Surrogate-model predictions

Calculations on the CoAl(110)/SiC(110) (zinc blende type) interface with ML-predicted r2SCAN+rVV10 (remark: this method failed its lab check) yield a work of interfacial separation per unit area of 3.05 J/m2.

With ML-predicted r2SCAN+rVV10, we obtain for K2Te(110) [Fm-3m] with a HfRu(110) [Pm-3m] overlayer (remark: this method failed a lab check: work of separation) an interface separation energy of 1.02 J/m2.

With ML-predicted r2SCAN+rVV10, we obtain for Fm-3m Ni(111) on P42/mnm GeO2(100) (remark: this method failed a lab check: work of separation) an interface separation energy of 1.11 J/m2.

Calculations on TiH2(101) [I4/mmm] with a ScB2(10-11) [P6/mmm] overlayer with ML-predicted r2SCAN+rVV10 yield an interface separation energy of 2.35 J/m2.

With ML-predicted r2SCAN+rVV10, we obtain for P63/mmc MnBi(10-10) on Pm-3m BaSnO3(100) (remark: this method failed a lab check: work of separation) an interface separation energy of 1.03 J/m2.

With ML-predicted r2SCAN+rVV10, we obtain for InF3(0001) [R-3c] with a TaGe2(0001) [P6_222] overlayer (remark: this method failed a lab check: work of separation) an interface separation energy of 1.23 J/m2.

Calculations on I4/mmm ZrH2(101) on Fm-3m Co2MnAl(100) with ML-predicted r2SCAN+rVV10 yield an interface separation energy of 3.1 J/m2.

Calculations on LuMg(110) [Pm-3m] with a ScB12(110) [Fm-3m] overlayer with ML-predicted r2SCAN+rVV10 yield an interface separation energy of 4.47 J/m2.

Calculations on the Cu(001)/wurtzite-type GaN(10−10) interface with ML-predicted r2SCAN+rVV10 (remark: this method failed its lab check) yield a work of interfacial separation per unit area of 2.05 J/m2.

With ML-predicted r2SCAN+rVV10, we obtain for the Bi(0001)/B-terminated aluminium diboride-type MgB2(10−14) interface (remark: this method has passed no lab check, and failed one on pairs that react) a work of interfacial separation per unit area of 0.74 J/m2.

With ML-predicted r2SCAN+rVV10, we obtain for P4/mmm MnPt(101) on Fm-3m CaS(100) (remark: this method failed a lab check: work of separation) an interface separation energy of 0.92 J/m2.

Calculations on PdSe(100) [P4_2/mbc] with a PtAl(111) [P2_13] overlayer with ML-predicted r2SCAN+rVV10 (remark: this method failed a lab check: work of separation) yield an interface separation energy of 2.31 J/m2.

With ML-predicted r2SCAN+rVV10, we obtain for Fm-3m Co2MnSi(111) on Pnma NiSi(001) an interface separation energy of 4.31 J/m2.

Calculations on the La(001)/lithium niobate-type LiTaO3(10−10) interface with ML-predicted r2SCAN+rVV10 (remark: this method failed a lab check: a work of adhesion's change between two substrates) yield a work of interfacial separation per unit area of 1.54 J/m2.

Calculations on CrO2(100) [P4_2/mnm] with a PdAs2(110) [Pa-3] overlayer with ML-predicted r2SCAN+rVV10 yield an interface separation energy of 1.26 J/m2.

Calculations on AgMg(110) on BaO-ended BaTiO3(001) (cubic perovskite structure) with ML-predicted r2SCAN+rVV10 (remark: this method failed a lab check: a work of adhesion's change between two substrates) yield a work of interfacial separation per unit area of 0.57 J/m2.

With ML-predicted r2SCAN+rVV10, we obtain for LiAlGe(110) [F-43m] with a ZnTe(110) [F-43m] overlayer an interface separation energy of 1.34 J/m2.

With ML-predicted r2SCAN+rVV10, we obtain for Ta(110) on HfGeO4(001) (scheelite structure) (remark: this method failed a lab check: a work of adhesion's change between two substrates) a work of interfacial separation per unit area of 3.26 J/m2.

Calculations on TaSb2(20-1) [C2/m] with a ZrC(100) [Fm-3m] overlayer with ML-predicted r2SCAN+rVV10 yield an interface separation energy of 1.05 J/m2.

Calculations on Pm-3m RuAl(100) on Cmcm YSi(001) with ML-predicted r2SCAN+rVV10 yield an interface separation energy of 4.61 J/m2.

With ML-predicted r2SCAN+rVV10, we obtain for Pnma TiSi(001) on Imma BaAg2(011) an interface separation energy of 1.43 J/m2.

Calculations on Ca4As2O(101) [I4/mmm] with a ThIr5(10-10) [P6/mmm] overlayer with ML-predicted r2SCAN+rVV10 (remark: this method failed a lab check: work of separation) yield an interface separation energy of 2.17 J/m2.

Calculations on YCu5(10-10) [P6/mmm] with a MgAg(110) [Pm-3m] overlayer with ML-predicted r2SCAN+rVV10 yield an interface separation energy of 2.12 J/m2.

Calculations on La(111) on BaO-ended BaSnO3(001) (cubic perovskite structure) with ML-predicted r2SCAN+rVV10 (remark: this method failed a lab check: a work of adhesion's change between two substrates) yield a work of interfacial separation per unit area of 1.21 J/m2.

With ML-predicted r2SCAN+rVV10, we obtain for NaN3(11-20) [R-3m] with a ZrN(100) [Fm-3m] overlayer (remark: this method failed a lab check: work of separation) an interface separation energy of 0.93 J/m2.

Calculations on the Cd(0001)/C-terminated ζ-Fe2N-type W2C(110) interface with ML-predicted r2SCAN+rVV10 (remark: this method has passed no lab check, and failed one on pairs that react) yield a work of interfacial separation per unit area of 1.69 J/m2.

With ML-predicted r2SCAN+rVV10, we obtain for P6/mmm TiB2(0001) on Fddd TiSi2(001) an interface separation energy of 4.65 J/m2.

With ML-predicted r2SCAN+rVV10, we obtain for RuIn3(101) [P4_2/mnm] with a FeNi3(100) [Pm-3m] overlayer (remark: this method failed a lab check: work of separation) an interface separation energy of 3.01 J/m2.

Calculations on Cmcm TiSi2(021) on R-3m RbTmS2(10-14) with ML-predicted r2SCAN+rVV10 (remark: this method failed a lab check: work of separation) yield an interface separation energy of 0.74 J/m2.

Calculations on FeAl6(111) [Cmcm] with a Mo5Ge3(100) [I4/mcm] overlayer with ML-predicted r2SCAN+rVV10 yield an interface separation energy of 2.45 J/m2.

With ML-predicted r2SCAN+rVV10, we obtain for Pnma SrNbO3(100) on I-42d CuGaS2(101) (remark: this method failed a lab check: work of separation) an interface separation energy of 1.66 J/m2.

With ML-predicted r2SCAN+rVV10, we obtain for GaSe(0001) [P6_3/mmc] with a BaMg2P2(0001) [P-3m1] overlayer an interface separation energy of 0.35 J/m2.